1. In₀.₁₈₇₅Al₀.₈₁₂₅As/In₀.₅Ga₀.₅As₀.₆₂₅Sb₀.₃₇₅ heterostructure on InP(001): ML-HSE06 + SOC (remark: this method failed a lab check) valence-band offset (In₀.₁₈₇₅Al₀.₈₁₂₅As minus In₀.₅Ga₀.₅As₀.₆₂₅Sb₀.₃₇₅) -0.82 eV
2. Si₀.₁₂₅Ge₀.₈₇₅/InAs₀.₁₂₅P₀.₈₇₅ heterostructure on In₀.₇₅Al₀.₂₅As(001): ML-HSE06 + SOC (remark: this method failed a lab check) valence-band offset (Si₀.₁₂₅Ge₀.₈₇₅ minus InAs₀.₁₂₅P₀.₈₇₅) 0.94 eV
3. In₀.₅₆₂₅Al₀.₄₃₇₅As/Al₀.₀₆₂₅Ga₀.₉₃₇₅Sb heterostructure on GaSb(001): ML-HSE06 + SOC (remark: this method failed a lab check) valence-band offset (In₀.₅₆₂₅Al₀.₄₃₇₅As minus Al₀.₀₆₂₅Ga₀.₉₃₇₅Sb) -0.66 eV
4. In₀.₈₁₂₅Al₀.₁₈₇₅P/In₀.₅Al₀.₃₁₂₅Ga₀.₁₈₇₅As heterostructure on GaSb(110): ML-HSE06 + SOC (remark: this method failed a lab check) valence-band offset (In₀.₈₁₂₅Al₀.₁₈₇₅P minus In₀.₅Al₀.₃₁₂₅Ga₀.₁₈₇₅As) -0.27 eV
5. Si/Al₀.₁₈₇₅Ga₀.₈₁₂₅As heterostructure on Si₀.₇₅Ge₀.₂₅(001): ML-HSE06 + SOC (remark: this method failed a lab check) valence-band offset (Si minus Al₀.₁₈₇₅Ga₀.₈₁₂₅As) -0.30 eV
6. Zn₀.₇₅Mg₀.₂₅Se/Si₀.₁₂₅Ge₀.₈₇₅ heterostructure on Si₀.₈₄₃₇₅Ge₀.₁₅₆₂₅(001): ML-HSE06 + SOC (remark: this method failed a lab check) valence-band offset (Zn₀.₇₅Mg₀.₂₅Se minus Si₀.₁₂₅Ge₀.₈₇₅) -1.61 eV
7. In₀.₄₃₇₅Ga₀.₅₆₂₅As₀.₇₅Sb₀.₂₅/GaAs₀.₃₇₅Sb₀.₆₂₅ heterostructure on InP(001): ML-HSE06 + SOC (remark: this method failed a lab check) valence-band offset (In₀.₄₃₇₅Ga₀.₅₆₂₅As₀.₇₅Sb₀.₂₅ minus GaAs₀.₃₇₅Sb₀.₆₂₅) -0.20 eV
8. In₀.₀₆₂₅Al₀.₀₆₂₅Ga₀.₈₇₅As₀.₉₃₇₅Sb₀.₀₆₂₅/In₀.₃₁₂₅Al₀.₆₈₇₅As₀.₆₂₅Sb₀.₃₇₅ heterostructure on GaP(110): ML-HSE06 + SOC (remark: this method failed a lab check) valence-band offset (In₀.₀₆₂₅Al₀.₀₆₂₅Ga₀.₈₇₅As₀.₉₃₇₅Sb₀.₀₆₂₅ minus In₀.₃₁₂₅Al₀.₆₈₇₅As₀.₆₂₅Sb₀.₃₇₅) -0.31 eV
9. In₀.₆₈₇₅Ga₀.₃₁₂₅As/In₀.₆₈₇₅Al₀.₃₁₂₅As heterostructure on InAs(001): ML-HSE06 + SOC (remark: this method failed a lab check) valence-band offset (In₀.₆₈₇₅Ga₀.₃₁₂₅As minus In₀.₆₈₇₅Al₀.₃₁₂₅As) 0.16 eV
10. AlAs0.9375P0.0625/Si0.5Ge0.5 on Ge(001): ML-HSE06 + SOC (remark: this method failed a lab check) valence-band offset (AlAs₀.₉₃₇₅P₀.₀₆₂₅ minus Si₀.₅Ge₀.₅) -0.86 eV
11. Al₀.₇₅Ga₀.₂₅Sb/GaSb heterostructure on InAs(110): ML-HSE06 + SOC (remark: this method failed a lab check) valence-band offset (Al₀.₇₅Ga₀.₂₅Sb minus GaSb) -0.32 eV
12. Hg₀.₂₅Zn₀.₇₅Se/AlAs₀.₅₆₂₅P₀.₄₃₇₅ heterostructure on AlP(001): ML-HSE06 + SOC (remark: this method failed a lab check) valence-band offset (Hg₀.₂₅Zn₀.₇₅Se minus AlAs₀.₅₆₂₅P₀.₄₃₇₅) 0.16 eV